Crystal, Space group, Functional, Electronic part of the relative permittivity (ε_el)
AgWF6, P-1, ML-r²SCAN+U and HSE06, 2.5
Sr3(BO3)Sb, P6_3/mmc, ML-HSE06, 4.7
Al2VSbO8, Cmm2, ML-r²SCAN, 5.0
La5O4F7, C2, ML-HSE06, 3.1